{"formula": "Ti₅Sn₃/GaSb(100) metal-semiconductor junction", "xc": "ML-r2SCAN meta-GGA", "interfacial energy γ [J/m^2]": 0.3}
{"formula": "WGe2 on β-Ga2O3(100)", "xc": "ML-r2SCAN meta-GGA", "interfacial energy γ [J/m^2]": 1.9}
{"formula": "RuAl/Ge(111) metal-semiconductor junction", "xc": "ML-r2SCAN meta-GGA", "interfacial energy γ [J/m^2]": 0.9}
{"formula": "TaC/CdZnTe₂(001) metal-semiconductor junction", "xc": "ML-r2SCAN meta-GGA", "interfacial energy γ [J/m^2]": 1.3}
{"formula": "Ru₂Si/AlN(000-1) metal-semiconductor junction", "xc": "ML-r2SCAN meta-GGA", "interfacial energy γ [J/m^2]": 2.3}
{"formula": "AuSb₂/SiGe(100) metal-semiconductor junction", "xc": "ML-r2SCAN meta-GGA", "interfacial energy γ [J/m^2]": 0.7}
{"formula": "LaSe/GaP(100) metal-semiconductor junction", "xc": "ML-r2SCAN meta-GGA", "interfacial energy γ [J/m^2]": 0.5}
{"formula": "MoB on AlGaSb2(001)", "xc": "ML-r2SCAN meta-GGA", "interfacial energy γ [J/m^2]": 1.5}
{"formula": "CuGa₂/SiGe(100) metal-semiconductor junction", "xc": "ML-r2SCAN meta-GGA", "interfacial energy γ [J/m^2]": 0.8}
{"formula": "YSi on AlN(0001)", "xc": "ML-r2SCAN meta-GGA", "interfacial energy γ [J/m^2]": 1.8}
{"formula": "ScCu/Si(100) metal-semiconductor junction, with segregated Se", "xc": "ML-r2SCAN meta-GGA", "interfacial energy γ [J/m^2]": -0.7}
{"formula": "Nb₃Ga/AlAs(001) metal-semiconductor junction", "xc": "ML-r2SCAN meta-GGA", "interfacial energy γ [J/m^2]": 0.7}
{"formula": "Sc₂Pt/AlGaN₂(0001) metal-semiconductor junction", "xc": "ML-r2SCAN meta-GGA", "interfacial energy γ [J/m^2]": -0.7}
{"formula": "YB₂/AlGaAs₂(001) metal-semiconductor junction", "xc": "ML-r2SCAN meta-GGA", "interfacial energy γ [J/m^2]": 0.3}
{"formula": "Ti₃Pd₅/GaP(100) metal-semiconductor junction", "xc": "ML-r2SCAN meta-GGA", "interfacial energy γ [J/m^2]": 0.2}
{"formula": "CoZn₁₃/InGaP₂(110) metal-semiconductor junction", "xc": "ML-r2SCAN meta-GGA", "interfacial energy γ [J/m^2]": 0.7}
{"formula": "Na/BeTe(001) metal-semiconductor junction", "xc": "ML-r2SCAN meta-GGA", "interfacial energy γ [J/m^2]": -1.9}
{"formula": "LaIr₂/InGaAs₂(001) metal-semiconductor junction", "xc": "ML-r2SCAN meta-GGA", "interfacial energy γ [J/m^2]": 0.1}
{"formula": "Hf2Ni on BP(110)", "xc": "ML-r2SCAN meta-GGA", "interfacial energy γ [J/m^2]": 0.4}
{"formula": "Al/O-terminated diamond(100) metal-semiconductor junction", "xc": "ML-r2SCAN meta-GGA", "interfacial energy γ [J/m^2]": -5.2}
{"formula": "LaSi₂/Ge(110) metal-semiconductor junction", "xc": "ML-r2SCAN meta-GGA", "interfacial energy γ [J/m^2]": 0.1}
{"formula": "Pt₂Te₃/InAlAs₂(110) metal-semiconductor junction", "xc": "ML-r2SCAN meta-GGA", "interfacial energy γ [J/m^2]": 0.5}
{"formula": "PdSb/6H-SiC(000-1) metal-semiconductor junction", "xc": "ML-r2SCAN meta-GGA", "interfacial energy γ [J/m^2]": 1.4}
{"formula": "Gd₅Si₃/β-Ga₂O₃(100) metal-semiconductor junction", "xc": "ML-r2SCAN meta-GGA", "interfacial energy γ [J/m^2]": -3.6}